Estimates, from a fitted model

compound | ML-estimated formation enthalpy [eV/atom]
orthorhombic ScKCl4 (Pbcn, #60): -2.4
Na3DyF6: -3.6
CaSeO3: -2.1
Sn3Ge4C: 0.18
Si3Se: -0.23
PtBr: -0.21
NbAl5: -0.30
NF4N3: -0.45
NbSb: -0.38
SbS: -0.27
tetragonal Tl3SiI7 (P4/mbm, #127): -0.56
In0.85Pb0.15: -0.04
YbCo4Ni2SnIr2: -0.24
CuPdS2: -0.33
In3Si: 0.01
Eu2SrH6: -0.67